Estimated by a model fitted to DFT

formula; symmetry; system; method; remark; trap level Et − Ev (1−/1+) [eV]
HfZrO4 (HZO); No. 7; Na–Zr complex (NaHf–ZrO), an ordered alloy; ML-estimated HSE; shallow levels aren't counted; 3.79